Surrogate-model predictions

| crystal | theory | work of separation [J/m²] |
|---|---|---|
| V3Sb(100) (Pm-3n) on MoP(10-10) (P-6m2) | estimated r2SCAN+rVV10 | 3.55 |